Rough figures, taken from calculations and perturbed at random

We ran approximate HSE06 on a La_Hf substitution paired with titanium in place of one hafnium atom in zircon-type HfSiO4 and found that its binding energy (positive if they attract) (La_Hf(-1) + Ti_Hf(-1) → La_Hf–Ti_Hf(-2)) is 0.09 eV. We ran approximate HSE06 on the Hf_In substitutional defect immediately neighbouring one Mo atom in place of a host In atom in bixbyite In2O3 and found that its binding energy for Hf_In(+1) + Mo_In(+2) → Hf_In–Mo_In(+3) is -0.2 eV. When a Ga atom occupying a Zr site next to substitutional La on the Zr sublattice in monoclinic ZrO2 is calculated with approximate HSE06 (remark: the host may rearrange around Ga_Zr–La_Zr(0)), the binding energy (positive if they attract) (between neutral defects) is 2.39 eV. We ran approximate HSE06 on Se substituting for As next to Si on the Ga sublattice in zinc-blende GaAs (F-43m) and found that its energy gain upon Se_As(+1) + Si_Ga(+1) + 2 e⁻ → Se_As–Si_Ga(0) is 0.09 eV. When the Sn_Si-Cl_i complex in diamond cubic Si (Fd-3m) is calculated with approximate HSE06, the binding energy with pair and constituents neutral is 0.21 eV. When Be on C's site next to Ge on C's site in diamond is calculated with approximate HSE06, the energy released by the reaction Be_C(-1) + Ge_C(0) → Be_C–Ge_C(-1) is 0.64 eV. When La on the Hf sublattice in the first coordination shell of one S atom in place of a host O atom in monoclinic HfO2 (P21/c) is calculated with approximate HSE06 (remark: a level of La_Hf–S_O may be missing), the neutral binding energy is 1.65 eV. When Mg on Ga's site next to Mg on Ga's site in 3C-GaP is calculated with approximate HSE06, the complex binding energy with E_F at mid-gap is -0.73 eV. We ran approximate HSE06 on the Cl_C-Ga_Si pair in 4H-SiC and found that its binding energy (positive if they attract) (Cl_C(+1) + Ga_Si(-1) → Cl_C–Ga_Si(0)) is 1.45 eV. We ran approximate HSE06 on the Mg_Hf-W_Hf pair in Hf0.5Zr0.5O2 in hafnia's polar orthorhombic form, with Hf and Zr in alternate (001) planes and found that its binding energy of the 0 complex is 1.34 eV. We ran approximate HSE06 on a Zn interstitial beside Na in place of one Zn atom in wurtzite ZnO (remark: Na_Zn–Zn_i(+1) has rearranged away from the named sites; a level of Na_Zn may be missing) and found that its binding energy (positive if they attract) (Na_Zn(-1) + Zn_i(+2) → Na_Zn–Zn_i(+1)) is 2.6 eV. When In on Ge's site next to N on Ge's site in diamond-cubic Ge (Fd-3m) is calculated with approximate HSE06, the neutral complex dissociation energy is 1.59 eV. When the Mg_Zn-O_i complex in InGaZnO4 (P2/m) (an ordered alloy) is calculated with approximate HSE06, the complex binding energy for total charge 0 is -0.39 eV. We ran approximate HSE06 on a Ge vacancy beside B substituting for Si in zinc-blende SiGe (F-43m) (an ordered alloy) (remark: B_Si–v_Ge(0) can rearrange into a lower defect; B_Si(-1) can rearrange into a lower defect; v_Ge(0) can rearrange into a lower defect) and found that its neutral-state association energy is 1.02 eV. We ran approximate HSE06 on one Ge atom in place of a host Y atom paired with a single O vacancy at nearest-neighbour distance in cubic Y2O3 (Ia-3) (remark: some electrons of Ge_Y(-2) may be the host's own) and found that its association energy for Ge_Y(-2) + v_O(0) → Ge_Y–v_O(-2) is 2.06 eV. When N on O's site next to N on O's site in rutile SnO2 (P42/mnm) is calculated with approximate HSE06, the fixed-charge binding energy for N_O(-1) + N_O(0) → N_O–N_O(-1) is -0.29 eV.